ML-r2SCAN with HSE06 band edges predicts that ScRu on InGaP₂(001) (remark: this method failed a lab check) has an n-type Schottky barrier height of 0.59 eV.